A fitted model's guesses for real and hypothetical materials (not first-principles results)

ML-DFT (r2SCAN) run on Lu3Bi(AlO3)4 (R3) finished: bulk modulus K = 201 GPa
ML-r²SCAN+rVV10 run on CsYZr₁₃As₁₂N₆ (No. 139) finished: bulk modulus K = 56 GPa
ML-DFT (r2SCAN) run on Sc₂ZnS (No. 166) finished: bulk modulus K = 82 GPa
ML-r²SCAN+U run on HfFe₄BiPbO₁₀ (No. 2) finished: bulk modulus K = 114 GPa